According to ML-r2SCAN+rVV10 with HSE06 band edges, cobalt(0001) deposited on magnesium fluoride (100) has a Schottky barrier to the conduction band of 3.00 eV.

At the ML-r2SCAN+rVV10 with HSE06 band edges level, cadmium(0001) deposited on magnesium oxide (110) shows a Schottky barrier to the conduction band of 2.96 eV.

At the ML-r2SCAN+rVV10 with HSE06 band edges level, ruthenium aluminide (110) deposited on scandium phosphate (100) shows a Schottky barrier to the conduction band of 2.14 eV.

According to ML-r2SCAN+rVV10 with HSE06 band edges, lithium(110) deposited on La-terminated lanthanum oxyorthosilicate (010) has a Schottky barrier to the conduction band of 1.18 eV.

According to ML-r2SCAN+rVV10 with HSE06 band edges, niobium(110) deposited on beryllium oxide (10−10) has a Schottky barrier to the conduction band of 4.82 eV.

At the ML-r2SCAN+rVV10 with HSE06 band edges level, nickel monoaluminide (110) deposited on Al-terminated lithium aluminate (101) shows a Schottky barrier to the conduction band of 2.90 eV.

At the ML-r2SCAN+rVV10 with HSE06 band edges level, Cu3Au(111) deposited on scandium disilicate (110) shows a Schottky barrier to the conduction band of 2.09 eV.

According to ML-r2SCAN+rVV10 with HSE06 band edges, copper(001) deposited on yttrium orthosilicate (001) has a Schottky barrier to the conduction band of 3.19 eV.

At the ML-r2SCAN+rVV10 with HSE06 band edges level, nickel(111) deposited on Ti-terminated calcium titanate (010) shows a Schottky barrier to the conduction band of 0.57 eV.

According to ML-r2SCAN+rVV10 with HSE06 band edges, Cu3Au(111) deposited on polar orthorhombic hafnia-type hafnium oxide (100) has a Schottky barrier to the conduction band of 1.94 eV.

According to ML-r2SCAN+rVV10 with HSE06 band edges, AgMg(110) on LaAlO3(10−10) (rhombohedral perovskite structure) has a Schottky barrier to the conduction band of 1.28 eV.

At the ML-r2SCAN+rVV10 with HSE06 band edges level, yttrium(0001) deposited on yttrium fluoride (111) shows a Schottky barrier to the conduction band of 2.60 eV.